Values estimated by a neural network for real and hypothetical materials

Calculations on rhombohedral Mg3Rh2S3(01-15) surface in R3m with ML-r2SCAN meta-GGA yield a surface energy of 0.70 J/m2. With ML-r2SCAN meta-GGA, we obtain for orthorhombic Y3ZnSi2(210) surface in Pnma a surface energy of 1.23 J/m2. Calculations on a-Si0.53Al0.26Y0.21O1.765 with an ML model of a learned potential yield a mass density (ρ) of 3.01 g/cc. Calculations on trigonal BaZn3S4 in P3121 (at 300 K) with ML-r²SCAN+rVV10 yield a kL (no isotope scattering) of 2.58 W/m·K. Calculations on Ba16Po9Te3S4 in P2/c with ML-r²SCAN+rVV10 yield an effective mass of holes of 0.93 m₀. With ML-r2SCAN meta-GGA, we obtain for Sr3Zn4Ga2 in C2/m a formation energy per atom of -0.35 eV/atom. With ML-r²SCAN+rVV10, we obtain for tetragonal BaAuLi2 in P4/nmm a modulus of rigidity (G) of 9.1 GPa. With ML-r2SCAN meta-GGA, we obtain for triclinic La3IrAg in P-1 a predicted energy gap of 0.00 eV.